Compound, Space group, System, Theory, Result
SrPd2Al, R-3m, -, ML-r2SCAN, imaginary part of the dielectric constant due to interband transitions at 0.5 eV 46
Y₄Rh₃Ir, P4/mmm, -, ML-r2SCAN, stiffness coefficient c11 171 GPa
BaCePa2O8, P-1, -, ML-r2SCAN + spin-orbit coupling, magnitude of the conduction-band spin splitting 0.0 meV
trisodium thioantimonite, P2₁3, -, ML-HSE06, predicted SOC-corrected band gap 3.26 eV
HoPtBr7, P21/c, -, ML-r2SCAN, electron DOS effective mass 4.4 m0
Nb2Ru3Sb2, R3m, -, ML-r2SCAN, c-axis hole effective mass 1.10 m0
potassium lithium sulphate, P222₁, -, ML-r2SCAN, valence band DOS mass 10.6 m0
LaMgPt₆, P4/mmm, -, ML-r2SCAN, Debye temperature (Θ_D) 250 K
Na₄GeS₄, P4̄2₁c, T/K = 300, ML-r2SCAN, cutoff frequency for 50% of the phonon heat transport 40.9 cm^-1
CaCeNp₂O₈, I4̄m2, -, ML-r2SCAN, electron DOS effective mass 9.7 m0
aluminium orthovanadate, C2/m, -, ML-r2SCAN, speed of longitudinal sound waves 8.97 km s⁻¹
Zr6Mn4Fe3Ni2Ru, P2/m, -, ML-r2SCAN, luminous transmittance T_lum for a 10 nm thin film 20.0 %
Al10Zn2CrRu, P4/mmm, -, ML-r2SCAN, energy of the lowest plasmon mode 16.6 eV
tetragonal NbPd₃ (001)/cubic BaSnO₃ (100), -, -, ML-r2SCAN+rVV10, shortest film–substrate distance 1.99 angstrom
Si₁₋ₓSnₓ (x = 0.125)/Ge₁₋ₓSnₓ (x = 0.0625) heterostructure (substrate: Si(001)), -, -, ML-HSE06 + spin-orbit coupling, predicted energy gap of the first layer 0.60 eV
CeHf₃O₈, P1̄, -, ML-r2SCAN shifted to the HSE06 gap, refractive-index anisotropy at 589 nm 0.074
Gd₂Fe₅Ge₇, I4₁/amd, -, ML-r2SCAN, dielectric loss factor ε″ at 633 nm wavelength 19.8
Ga(010) on Ta2B(101) (CuAl2 structure), -, -, ML-r2SCAN+rVV10, interface distance d_int 1.54 angstrom
hexagonal YCuO₂ (112̄2)/β-ZrMo₂O₈ (001), -, -, ML-r2SCAN+rVV10, shortest film–substrate distance 1.95 angstrom
PtCu9Au2, P4/mmm, -, ML-r2SCAN, maximum ρλ over the transport axes 12.5 ×10⁻¹⁶ Ω m²
Ti₂Mo₄Be₃C₃, C2/c, -, ML-r2SCAN, figure of merit ρλ along the optimal transport axis 17.7 ×10⁻¹⁶ Ω m²
MoO2(PoO3), P21/c, -, ML-HSE06, predicted spin-orbit-corrected direct band-gap energy 3.36 eV
YRu₂B₂C, I4/mmm, -, ML-r2SCAN, magnetic energy difference ΔE = E_other − E_FM (lowest-energy other order) 0 meV per magnetic atom
CuAl₂SbO₆, R3, -, ML-r2SCAN+rVV10 shifted to the HSE06 gap, Abbe number V_d 17.2